Machine-learning estimates, not calculations

With ML-predicted r²SCAN+rVV10, we obtain for a K2S3(110)/CaIn2P2(0001) stack a work per unit area to separate the interface into two free surfaces of 0.7 J/m2.

Calculations on a MoSi2(101)/BaGeF6(11-20) stack with ML-predicted r²SCAN+rVV10 (remark: this method failed a lab check: work of separation) yield a work per unit area to separate the interface into two free surfaces of 0.7 J/m2.

Calculations on a NbP(101)/Ti5Si4(100) stack with ML-predicted r²SCAN+rVV10 yield a work per unit area to separate the interface into two free surfaces of 3.9 J/m2.

Calculations on a fcc Co(110)/SrSn(010) stack with ML-predicted r²SCAN+rVV10 yield a work per unit area to separate the interface into two free surfaces of 1.7 J/m2.

Calculations on a VTc(110)/Sc3InN(110) stack with ML-predicted r²SCAN+rVV10 yield a work per unit area to separate the interface into two free surfaces of 2.7 J/m2.

With ML-predicted r²SCAN+rVV10, we obtain for a ScB12(110)/HfSi2(001) stack a work per unit area to separate the interface into two free surfaces of 3 J/m2.

With ML-predicted r²SCAN+rVV10, we obtain for a NdCd(100)/hexagonal La(0001) stack a work per unit area to separate the interface into two free surfaces of 1.9 J/m2.

Calculations on a FeNi3(111)/Sc2C(0001) stack with ML-predicted r²SCAN+rVV10 yield a work per unit area to separate the interface into two free surfaces of 3.9 J/m2.

Calculations on a TaAs2(20-1)/Ti9Se2(010) stack with ML-predicted r²SCAN+rVV10 yield a work per unit area to separate the interface into two free surfaces of 2.4 J/m2.

Calculations on a ZnSe(110)/YScO3(100) stack with ML-predicted r²SCAN+rVV10 yield a work per unit area to separate the interface into two free surfaces of 1.2 J/m2.

Calculations on a rhombohedral LaAlO3(10-14)/tetragonal ZrO2(100) stack with ML-predicted r²SCAN+rVV10 yield a work per unit area to separate the interface into two free surfaces of 1.9 J/m2.

With ML-predicted r²SCAN+rVV10, we obtain for a ZrB2(10-11)/BaSiN2(010) stack (remark: this method failed a lab check: work of separation) a work per unit area to separate the interface into two free surfaces of 0.8 J/m2.

With ML-predicted r²SCAN+rVV10, we obtain for a Nb(100)/BaAg5(11-21) stack a work per unit area to separate the interface into two free surfaces of 2.4 J/m2.

Calculations on a NdBO3(011)/Ba2MgWO6(111) stack with ML-predicted r²SCAN+rVV10 yield a work per unit area to separate the interface into two free surfaces of 1.9 J/m2.

With ML-predicted r²SCAN+rVV10, we obtain for a SrHg(100)/monoclinic Al2O3(100) stack (remark: this method failed a lab check: work of separation) a work per unit area to separate the interface into two free surfaces of 0.6 J/m2.

With ML-predicted r²SCAN+rVV10, we obtain for a BeO(10-10)/Mg2NF(001) stack a work per unit area to separate the interface into two free surfaces of 1.3 J/m2.